Estimated by a model fitted to DFT

Q: What does ML-estimated DFT-HSE06 give for the Li$_{\mathrm{Hf}}$–P$_{\mathrm{Hf}}$ complex in monoclinic HfO$_{2}$ [P2$_{1}$/c, no. 14] (remark: shallow levels aren't counted)?
A: The transition level above valence band (+2/+1) is 0.52 eV.